# Learned estimates of DFT results for real and hypothetical materials (not calculations)

Formula & Symmetry & Case & Method & Remark & Ionization energy [eV] \\
\hline
triple perovskite barium cobalt tantalate & - & (01$\bar{1}$2) surface, from the bulk band edges & ML-HSE06 & - & 5.65 \\
vaterite-type gadolinium borate & C2/c, monoclinic & (42$\bar{1}$) surface, from the bulk band edges & ML-r2SCAN & - & 6.91 \\
Pr$_2$ScPo$_3$Cl$_3$ & P4/nmm, tetragonal & (101) surface, from the bulk band edges & ML-r2SCAN+rVV10 & 4f levels left out & 4.80 \\
Gd$_4$GeO$_8$ & Pnma, orthorhombic & (210) surface, from the bulk band edges & ML-r2SCAN & - & 5.83 \\
La$_3$MnGaS$_7$ & P6$_3$, hexagonal & (11$\bar{2}$0) surface, from the bulk band edges & ML-HSE06 & - & 4.44 \\
RbZn$_2$(HPO$_4$)(PO$_4$) & P$\bar{1}$, triclinic & (010) surface, from the bulk band edges & ML-r2SCAN & - & 6.63 \\
Rb2SiO3 & P212121 & (001) surface, from the bulk band edges & ML-r2SCAN & - & 3.80 \\
NaY$_7$Hf$_3$Se$_2$S$_{15}$ & P$\bar{1}$, triclinic & (101) surface, from the bulk band edges & ML-r2SCAN & - & 6.00 \\
Sc$_9$AlWN$_{12}$ & P$\bar{1}$, triclinic & (032) surface, from the bulk band edges & ML-r2SCAN & - & 4.11 \\
LaIn$_3$O$_6$ & P2$_1$/c, monoclinic & (100) surface, from the bulk band edges & ML-r2SCAN & - & 6.17 \\
FrFeF6 & R-3m & (0001) surface, from the bulk band edges & ML-r2SCAN+U & - & 9.22 \\
Ba2Sr2Bi2O & I4/mmm & (105) surface, from the bulk band edges & ML-r2SCAN+rVV10 & - & 2.88 \\